Values estimated by a neural network for materials that may not exist

Cu₂HgSiTe₄(110)/Si(111), coincidence cell 4 | ML-r²SCAN+rVV10 | shortest film–substrate distance: 2.31 Å
SnRh₅Y₂Si₂ (space group P4/mbm) | ML-DFT-r2SCAN | ρλ product along the least favorable axis: 54 ×10⁻¹⁶ Ω m²
Pd2ZrSn (space group Fm-3m) | ML-DFT-r2SCAN | constant-volume specific heat (Cv, 298 K): 0.230 J/g·K
CuHf₂C (space group Cmcm) | ML-DFT-r2SCAN | ρλ product along the least favorable axis: 27.3 ×10⁻¹⁶ Ω m²
HfCu₂O₂ (space group P222₁), at 300 K | ML-r²SCAN+U | median mean free path Λ of thermal energy carriers: 13.0 nm
Cu₁₆LuLa₁₅O₄₈ (space group R3) | ML-r²SCAN+U | predicted derivative of the band gap with respect to ln V: -0.20 eV
CrZn₃CdON₄ (space group P1) | ML-r²SCAN+rVV10 shifted to the HSE06 gap | n(589 nm): 3.12
Al2Se2ICl (space group Cm) | ML-r²SCAN+rVV10 shifted to the HSE06 gap | refractive index n in the crystallographic c direction at λ = 589 nm: 2.10